Learned estimates of DFT results for possibly hypothetical materials

ML-hybrid DFT (HSE06) gives a-Se0.59S0.22Sb0.1Ge0.09 (remark: a learned potential made the glass) a predicted gap without tail states of 2.13 eV. ML-hybrid DFT (HSE06) predicts that Fe2Cu3MnO8 [C2/m] has a predicted band gap of 1.77 eV. ML-r²SCAN+rVV10 predicts that the (100) surface of La4Pd2ThTe8 [P2] has a surface energy of 0.72 J/m². ML-DFT (r2SCAN) gives the Re/3C-SiC(001) contact an interface energy of 2.19 J/m². ML-r²SCAN+rVV10 gives Mo(110) on LaB6(111) (calcium hexaboride structure) (remark: this method failed a lab check) a work of separation of 3.20 J/m². ML-RPBE gives the (31-1) surface of Mg6PdV3 intermetallic [P21/m] an adsorption energy of O by RPBE of -2.13 eV. ML-DFT (r2SCAN) predicts that YTi4Si [Cmmm] has a resistivity at 300 K of 90 μΩ cm. ML-r²SCAN+rVV10 predicts that the (11-20) surface of Sr5P3 [P63/mcm] has a surface energy of 0.75 J/m². an ML model of a dielectric-dependent hybrid + spin-orbit coupling predicts that the junction between AgTaO3 and LaSc0.5Al0.5O3, pseudomorphic on CaHfO3(001) (remark: this method failed a lab check) has a hole barrier from the first layer into the second of 0.71 eV. ML-r²SCAN+D3 gives a-S0.41Ge0.25Se0.16Al0.09As0.09 (remark: a learned potential made the glass) a formation energy of -0.36 eV/atom. ML-DFT (r2SCAN) predicts that Y2RuZn16 intermetallic [R3m] has an energy of formation of -0.26 eV per atom. ML-hybrid DFT (HSE06) predicts that a substitutional tin impurity at the bismuth site (Sn_Bi) in Bi2Al4O9 (bismuth aluminum oxide) [Pbam] (remark: further charges may be stable) has a transition level above valence band (+1/0) of 1.51 eV.